Properties predicted by machine learning for real and hypothetical materials (not calculations).

When the (11-20) surface of Mn4GeSe2 (space group P-3m1) is calculated with ML-r²SCAN+D4, the surface energy σ is 0.70 J m-2.